Learned estimates of DFT results for known or invented materials (not calculations).

[ML-r2SCAN+rVV10] ML InSe in contact with NbN(100): W_ad (unrelaxed) = 1.5 J m-2
[an ML model of a dielectric-dependent hybrid + spin-orbit coupling] β-Al0.5In0.25Ga1.25O3/β-AlGaO3 on β-Al1.25Ga0.75O3(−201) (remark: this method failed a lab check): barrier height for holes going from the first layer to the second layer = 0.4 eV
[ML-r2SCAN] Na2CdSnS4 [I-4, tetragonal]: average electron effective mass = 0.3 m₀
[ML-r2SCAN] Yb2Pd3Ga9 [Cmcm, orthorhombic]: predicted E_gap = 0.0 eV
[ML-r2SCAN+rVV10] cubic Si(110)/orthorhombic Ca2Ge(100) interface, fit 2 (remark: this method failed a lab check): work of separation = 1.6 J m-2
[ML-r2SCAN with HSE06 band edges] LaGa2/BP(110) Schottky junction (remark: this method failed a lab check): n-type Schottky barrier = 1.4 eV
[ML-RPBE] MgSb4N5 [P4mm, tetragonal], (110) surface: RPBE ΔE_ads(*N) = 1.3 eV
[an ML model of a dielectric-dependent hybrid + spin-orbit coupling] LaScO3/LaGaxIn1−xO3 (x = 0.75) on LaScO3(001) (remark: this method failed a lab check): barrier height for electrons going from the first layer to the second layer = -0.9 eV